Estimated by a model fitted to DFT

We ran ML-r²SCAN+rVV10 on Pm-3m ScPt3(111) on Fm-3m DyH2(111) and found that its interface separation energy is 2.9 J/m2.
We ran ML-r²SCAN+rVV10 on tetragonal NbP (101)/tetragonal AlInP2 (100) [zincblende (110)] (remark: this method failed a lab check: work of separation) and found that its interface separation energy is 1.7 J/m2.
When body-centered tetragonal In (001)/monoclinic TaAs2 (20-1) is calculated with ML-r²SCAN+rVV10, the interface separation energy is 1.5 J/m2.
We ran ML-r²SCAN+rVV10 on tetragonal AcOBr (001)/orthorhombic Ca2Sn (100) and found that its interface separation energy is 0.2 J/m2.
When cubic InSb (100)/cubic ScPdSb (100) is calculated with ML-r²SCAN+rVV10, the interface separation energy is 1.8 J/m2.
When hexagonal SrAg5 (10-10)/monoclinic NbSb2 (20-1) is calculated with ML-r²SCAN+rVV10, the interface separation energy is 1.8 J/m2.
When tetragonal Nb3Si2 (110)/FeB-type ZrGe (001) is calculated with ML-r²SCAN+rVV10, the interface separation energy is 3.2 J/m2.
We ran ML-r²SCAN+rVV10 on Nb (110) deposited on Mo-terminated CuAl2-type Mo2B (001) (remark: this method has passed no lab check, and failed one on pairs that react) and found that its work of interfacial separation per unit area is 5.2 J/m2.
When cubic TiN (100)/cubic LiZn (100) is calculated with ML-r²SCAN+rVV10, the interface separation energy is 2 J/m2.
We ran ML-r²SCAN+rVV10 on orthorhombic Cu2GeTe3 (010)/fcc Au (110) and found that its interface separation energy is 1.1 J/m2.
When Sb (0001) deposited on MnP-type PdSi (111) is calculated with ML-r²SCAN+rVV10 (remark: this method has passed no lab check, and failed one on pairs that react), the work of interfacial separation per unit area is 1 J/m2.
We ran ML-r²SCAN+rVV10 on Al(001) on TiC(110) (rock salt structure) (remark: this method has passed no lab check, and failed one on pairs that react) and found that its work of interfacial separation per unit area is 3.7 J/m2.
When Fd-3m LaPt2(100) on P63/mmc Ti(10-10) is calculated with ML-r²SCAN+rVV10, the interface separation energy is 3.8 J/m2.
When hexagonal ZnS (0001)A [4H polytype]/orthorhombic La3TaO7 (110) is calculated with ML-r²SCAN+rVV10, the interface separation energy is 1.5 J/m2.
We ran ML-r²SCAN+rVV10 on rock-salt NaI (110)/tetragonal MgF2 (110) and found that its interface separation energy is 0.7 J/m2.